Estimated by a model fitted to DFT

4H-SiC, complex formed by a Si monovacancy and interstitial vanadium by ML-estimated HSE06 -> binding energy (positive if they attract) (between neutral defects) 5.83 eV